{"compound": "amorphous Sb37S50Te13", "method": "an ML model of a learned potential", "ρ_mass [g/cm³]": 4.50}
{"compound": "ScAg8Al4", "space_group": "I4/mmm", "method": "ML-r2SCAN meta-GGA", "Drude plasma frequency [eV]": 4.63}
{"compound": "osmium tetroxide", "space_group": "I-42m", "method": "ML-r²SCAN+rVV10", "hole mass [m_e]": 5.6}
{"compound": "amorphous Al39Se25Y23Ti13 oxide", "method": "ML-HSE06 hybrid DFT", "remark": "a learned potential made the glass", "predicted E_g including tail states [eV]": 4.51}
{"compound": "zinc", "space_group": "I-43m", "system": "Ga in dilute solid solution", "method": "ML-r2SCAN meta-GGA", "solution energy referenced to the solute's elemental chemical potential [eV]": 0.13}
{"compound": "Hf6IrSi2", "space_group": "P-62m", "method": "ML-r²SCAN+rVV10", "predicted energy gap [eV]": 0.00}
{"compound": "TmSbO3", "space_group": "Pnma", "method": "ML-r²SCAN+U", "m_e* [m_e]": 0.95}
{"compound": "Ra2CdBi2", "space_group": "Cmc21", "method": "ML-r²SCAN+rVV10", "hole mass [m_e]": 0.37}
{"compound": "amorphous Si13Sb7Se53Te27", "method": "ML-r²SCAN+D3", "remark": "a learned potential made the glass", "predicted band gap E_g excluding band-tail states [eV]": 1.34}
{"compound": "Cu2ZnGeTeO3", "space_group": "P1", "system": "neutral Te vacancy, Te-rich", "method": "ML-r2SCAN meta-GGA", "ΔE_f [eV]": 1.64}
{"compound": "junction between In0.625Al0.25Ga0.125As and InP0.5625As0.4375 grown on In0.6875Al0.3125As(001)", "method": "ML-HSE06 + spin-orbit coupling", "remark": "this method failed a lab check", "band offset VBM(In0.625Al0.25Ga0.125As) − VBM(InAs0.4375P0.5625) [eV]": 0.09}
{"compound": "BaAs2Pt2", "space_group": "P4/mbm", "system": "(100) surface", "method": "ML-r2SCAN meta-GGA", "specific surface energy [J/m2]": 0.57}
{"compound": "(0001)-oriented ZrTi2Te6 surface", "space_group": "P-31m", "method": "ML-r²SCAN+rVV10", "work function φ [eV]": 5.02}
{"compound": "titanium (0001) contact to ML phosphorene", "method": "ML-r²SCAN+rVV10 with HSE06 band edges", "remark": "this method failed a lab check", "Schottky barrier Φ_n [eV]": 0.84}
{"compound": "MgZr3Nb4Co2Sn3", "space_group": "I4/mmm", "method": "ML-r2SCAN meta-GGA", "predicted energy gap [eV]": 0.00}
{"compound": "potassium hexafluorogermanate", "space_group": "P321", "method": "ML-r²SCAN+rVV10", "bulk modulus B_0 [GPa]": 32.3}
{"compound": "Si25.4Sc11.9O50.8N11.9 glass", "method": "ML-HSE06 hybrid DFT", "remark": "a learned potential made the glass", "predicted E_g including tail states [eV]": 4.52}
{"compound": "amorphous Ba52Hf24Pb20Sc4 oxynitride with 14% N", "method": "ML-r²SCAN with HSE06's shift", "remark": "a learned potential made the glass; this method failed a lab check", "predicted Tauc bandgap E_g [eV]": 3.03}
{"compound": "MgCoCr4O8", "space_group": "I-4m2", "method": "ML-r²SCAN+U", "hole mass [m_e]": 6.4}
{"compound": "ZnGa2SiO6", "space_group": "Pbcm", "system": "zinc vacancy defect", "method": "ML-r²SCAN with HSE06 band edges", "remark": "further charges may be stable", "trap level E_t − E_v (+/0) [eV]": 1.02}
{"compound": "Nb5WNi2B6", "space_group": "I4/mmm", "method": "ML-r2SCAN meta-GGA", "bulk modulus B_0 [GPa]": 279}
{"compound": "crystalline Zr3Al on a-HfO2", "method": "ML-r2SCAN meta-GGA", "remark": "a learned potential made the glass", "W_sep (unrelaxed) [J/m2]": 3.64}
{"compound": "Cmce gallium (111) on a R3m barium titanate (11-20) substrate", "method": "ML-r²SCAN+rVV10", "remark": "this method failed a lab check", "work per unit area to separate the interface into two free surfaces [J/m2]": 0.99}
{"compound": "junction between gallium antimonide and Ga0.625Al0.375Sb grown on In0.75Al0.25As(001)", "method": "ML-HSE06 + spin-orbit coupling", "remark": "this method failed a lab check", "band offset CBM(Al0.375Ga0.625Sb) − CBM(GaSb) [eV]": 0.16}
{"compound": "(11-20)-oriented Li3CrIn2Te6 surface", "space_group": "R3m", "method": "ML-r2SCAN meta-GGA", "work function φ [eV]": 4.99}
{"compound": "VSi2 on β-Ga2O3(001)", "method": "ML-r2SCAN meta-GGA", "interface energy E_int [J/m2]": 1.37}
{"compound": "K6TaNb5O18", "space_group": "Pmm2", "method": "ML-r2SCAN meta-GGA", "predicted energy gap [eV]": 2.21}
{"compound": "GaAs/In0.375Ga0.625As on GaAs(110)", "method": "ML-HSE06 + spin-orbit coupling", "remark": "this method failed a lab check", "band offset VBM(GaAs) − VBM(In0.375Ga0.625As) [eV]": -0.20}
{"compound": "Ga6ThTe8", "space_group": "P63/mmc", "method": "ML-r²SCAN and r²SCAN+rVV10", "low-frequency dielectric constant": 11.7}
{"compound": "Ga(010) on LiGaO2(010) (β-NaFeO2 structure)", "method": "ML-r²SCAN+rVV10 with HSE06 band edges", "Schottky barrier Φ_n [eV]": 1.36}
{"compound": "(100)-oriented RbPdPSe4 surface", "space_group": "I4/mcm", "system": "from the bulk band edges", "method": "ML-HSE06 hybrid DFT", "VBM depth below vacuum [eV]": 5.99}
{"compound": "GeAsSbTeSe glass (atomic ratio Ge:As:Sb:Te:Se = 10:26:20:24:20)", "method": "ML-HSE06 hybrid DFT", "remark": "a learned potential made the glass", "predicted band gap E_g excluding band-tail states [eV]": 1.51}